ML estimates for known or invented materials.

Calculations on a (01-1) slab of CsAl2Te4 (P1) with ML-r2SCAN+rVV10 yield a surface energy of 0.24 J/m^2.